Estimates, from a fitted model

Columns: ML-estimated band-gap energy [eV]; ML-estimated shear modulus [GPa]; ML-estimated nanoindentation hardness [HV]; ML-estimated highest optical mode frequency [THz]; ML-estimated melting temperature T_m [K]
ZrSe₁.₂O₀.₈ [Fm3̄m] 1.7, 46.3, 533, 15, 1871
KSn0.99Ge0.01As [P63mc] 0.68, 16.3, 210, 6.8, 922
beryllium tin phosphide (BeSnP₂) 1.6, 52, 800, 18, 1393
1T-Gd₂CBr₂ 0.49, 20.9, 280, 13, 1449
Tl₂La₁.₅Er₀.₅As₂S₉ 2.1, 16.2, 130, 13, 1036
zinc iron oxide (Zn₀.₉Fe₀.₁O) 3.3, 44.7, 513, 18, 1862
BiO₀.₇₅S₀.₂₅Cl 2.4, 25.0, 120, 16, 858
ZnBa₂TeO₆ 3.7, 58, 800, 21, 1838
indium copper selenide (In₁.₉Cu₀.₃₆Se₂.₆₄) 1.1, 17.0, 190, 6.7, 1197
Pb0.7Ag0.3Se 0.33, 18.3, 73, 4.3, 1039
Ba0.6Sr1.4YTaO6 4.7, 77, 778, 25, 2728
ScBaBO₃F₂ 5.9, 38.8, 500, 40, 1508
iron gallium telluride (FeGaTe₃) [Cc] 0.48, 17.8, 210, 7.7, 997
gallium copper oxide (Ga₁.₈₈Cu₀.₁₂O₃) 4.1, 76, 1200, 24, 1895
cesium praseodymium tin oxide (Cs₂Pr₂Sn₃O₁₀) 3.6, 68, 752, 21, 1807
NaSc₀.₂₅Cd₀.₇₅P₂S₇ 2.7, 11.9, 180, 18, 891